A fitted model's guesses for known or invented materials:

Task: estimate the ML-r2SCAN+rVV10 result for the (110) surface of Ba3CoO [Pm-3m].
Answer: workfunction 2.2 eV

Task: estimate the ML-DFT-r2SCAN result for PdAu3Bi4 [Pmm2].
Answer: plasma energy 5.9 eV